# ML estimates for materials that may not exist

compound, theory, remark, result
junction between ZnxCd1−xSe (x = 0.6875) and Al0.1875Ga0.8125P0.5Sb0.5 (substrate: GaAs(001)), ML-HSE06 + SOC, this method failed a lab check, valence band discontinuity ΔE_v (positive if higher in Zn0.6875Cd0.3125Se) -1.1 eV
In0.8125Ga0.1875As/InAs on AlAs0.375Sb0.625(001), ML-HSE06 + SOC, this method failed a lab check, valence band discontinuity ΔE_v (positive if higher in In0.8125Ga0.1875As) -0.1 eV
junction between In0.375Al0.0625Ga0.5625As and In0.25Al0.75As0.375Sb0.625 (substrate: In0.0625Al0.9375As(110)), ML-HSE06 + SOC, this method failed a lab check, valence band discontinuity ΔE_v (positive if higher in In0.375Al0.0625Ga0.5625As) -0.5 eV
junction between GaAs1−xSbx (x = 0.9375) and AlAs1−xSbx (x = 0.75) (substrate: InAs(001)), ML-HSE06 + SOC, this method failed a lab check, valence band discontinuity ΔE_v (positive if higher in GaAs0.0625Sb0.9375) 0.5 eV
AlAs0.125Sb0.875/Zn0.4375Cd0.5625S0.6875Te0.3125 on InP(001), ML-HSE06 + SOC, this method failed a lab check, valence band discontinuity ΔE_v (positive if higher in AlAs0.125Sb0.875) 1.0 eV
junction between InAs1−xPx (x = 0.8125) and In0.1875Al0.75Ga0.0625As0.6875Sb0.3125 (substrate: InAs(110)), ML-HSE06 + SOC, this method failed a lab check, valence band discontinuity ΔE_v (positive if higher in InAs0.1875P0.8125) -0.3 eV
junction between In0.9375Ga0.0625As0.125P0.875 and In0.6875Al0.25Ga0.0625As (substrate: InP(110)), ML-HSE06 + SOC, this method failed a lab check, valence band discontinuity ΔE_v (positive if higher in In0.9375Ga0.0625As0.125P0.875) -0.3 eV
junction between InP and Hg0.3125Cd0.6875S0.625Se0.375 (substrate: InAs(001)), ML-HSE06 + SOC, this method failed a lab check, valence band discontinuity ΔE_v (positive if higher in InP) 0.4 eV